We used a machine-learned model to estimate what the named method would give for every value below; these are not calculations or measurements. Some random noise has been added.

The ML-HSE06 value of the E_b (positive if bound) for neutral defects for Bi on As's site next to interstitial vanadium in cubic BAs (F-43m) is 0.28 eV.
The ML-r²SCAN result for the work of separation of a film of Ba(110) on MgO(001) (rock salt structure) with 4.7e14 Cl atoms per square centimetre at the interface (remark: not checked against measurements) is about 0.13 J/m^2.
Question: For one Te atom in place of a host Si atom at the ErAu/Si(111) interface (remark: an idealized interface), what is the best-site segregation energy (interface minus semiconductor interior) in ML-r²SCAN? Answer: about -1.64 eV.
The ML-r2SCAN+rVV10 data give the relaxed adhesion energy (work per area to split the interface, minimized over which surface keeps the impurity) for LiTaO3(10-10) (lithium niobate structure) covered first with S at 1/2 monolayer coverage and then with Cr(110) (remark: this method failed a lab check: a work of adhesion's change between two substrates) as 0.3 J/m^2.
